(01-12) ScCoO3 surface [R3c], from the bulk band edges by ML-r2SCAN+U => valence band maximum below the vacuum level 5.6 eV
erbium niobate (ErNbO4) [P2/c], (010) surface, from the bulk band edges by ML-DFT-HSE06 (remark: 4f levels left out) => valence band maximum below the vacuum level 8.6 eV
BaNd2SnO5 [P4/mbm], (101) surface, from the bulk band edges by ML-DFT-r2SCAN (remark: 4f levels left out) => valence band maximum below the vacuum level 3.8 eV
(110) HfAlSbO6 surface [P42nm], from the bulk band edges by ML-DFT-HSE06 => valence band maximum below the vacuum level 8.9 eV
(01-11) Mo2LiK3O8 surface [P-3m1], from the bulk band edges by ML-DFT-r2SCAN => valence band maximum below the vacuum level 6.1 eV
(10-10) TiHgAg2O4 surface [P63], from the bulk band edges by ML-DFT-HSE06 => valence band maximum below the vacuum level 6.7 eV
(012) Sn3As2Se8 surface [P21/c], from the bulk band edges by ML-DFT-r2SCAN => valence band maximum below the vacuum level 5.2 eV
potassium thioantimonite (K3SbS3) [P213], (210) surface, from the bulk band edges by ML-DFT-HSE06 => valence band maximum below the vacuum level 4.8 eV
Zr2SeS3 [C2/m], (201) surface, from the bulk band edges by ML-DFT-HSE06 => valence band maximum below the vacuum level 6.6 eV
K2PtS8O26 [P-1], (-111) surface, from the bulk band edges by ML-DFT-r2SCAN => valence band maximum below the vacuum level 7.4 eV
KBeScS3 [P21/c], (10-1) surface, from the bulk band edges by ML-DFT-HSE06 => valence band maximum below the vacuum level 5.5 eV
(021) ZnBaSb2O5 surface [P-1], from the bulk band edges by ML-DFT-HSE06 => valence band maximum below the vacuum level 5.8 eV
Hg2NBr [P63/mmc], (20-21) surface, from the bulk band edges by ML-DFT-r2SCAN => valence band maximum below the vacuum level 6.0 eV
(101) NaZnSO4F surface [Pnma], from the bulk band edges by ML-DFT-HSE06 => valence band maximum below the vacuum level 8.2 eV
lithium metaborate dihydrate (LiB(OH)4) [Pbca], (010) surface, from the bulk band edges by ML-DFT-HSE06 => valence band maximum below the vacuum level 7.6 eV
(01-15) V2Ca2SrO8 surface [R-3], from the bulk band edges by ML-DFT-HSE06 => valence band maximum below the vacuum level 8.2 eV
(11-23) ZnYO2F surface [R3m], from the bulk band edges by ML-DFT-HSE06 => valence band maximum below the vacuum level 6.8 eV
(001) Ca11Si9As16 surface [P1], from the bulk band edges by ML-r2SCAN+rVV10 => valence band maximum below the vacuum level 4.6 eV
LiAg2US4 [P2/m], (201) surface, from the bulk band edges by ML-DFT-HSE06 => valence band maximum below the vacuum level 5.8 eV
(010) TaNa3OS3 surface [Cmc21], from the bulk band edges by ML-DFT-r2SCAN => valence band maximum below the vacuum level 5.6 eV
(100) CaBaGeS4 surface [P21/m], from the bulk band edges by ML-DFT-HSE06 => valence band maximum below the vacuum level 5.8 eV
AgMoF6 [P-1], (100) surface, from the bulk band edges by ML-DFT-HSE06 => valence band maximum below the vacuum level 7.7 eV
(111) SnHf2Mg3N6 surface [C2/m], from the bulk band edges by ML-DFT-r2SCAN => valence band maximum below the vacuum level 4.6 eV
Ag6CoS4 [P63mc], (10-10) surface, from the bulk band edges by ML-DFT-HSE06 => valence band maximum below the vacuum level 6.1 eV